Learned estimates of DFT results for materials that may not exist.

At the ML-DFT (r2SCAN) level, CuMgGe₃ (C2/m) shows a plasma energy in r2SCAN of 4.78 eV.

According to ML-DFT (r2SCAN), amorphous Mg51Si32V17 oxide (remark: a learned potential made the glass) has a predicted gap with tail states of 3.06 eV.

According to ML-r2SCAN+rVV10, a-Si₀.₆₅Pb₀.₃₅O₁.₆₅ (remark: a learned potential made the glass) has a density of 4.63 g/cm³.

According to ML-r2SCAN+rVV10, Eu3LaO (Pm-3m) has a shear modulus of 22.4 GPa.

At the ML-DFT (r2SCAN) level, a-B₀.₄₂Co₀.₃₆Fe₀.₂₂ (remark: a learned potential made the glass) shows a formation energy of -0.04 eV/atom.

According to ML-DFT (r2SCAN), V₂RhIrAs₂ (Pm) has a hole mass of 1.20 m_e.

At the ML-DFT (r2SCAN) level, a neutral missing La atom (v(La)) in Sr₂LaNbO₆ (P2₁/c) (La-rich conditions) shows a formation energy of 11.77 eV.

At the ML-hybrid DFT (HSE06) level, Cr₃Co₄Mo₃O₂₄ (Fddd) shows an electronic permittivity of 4.51.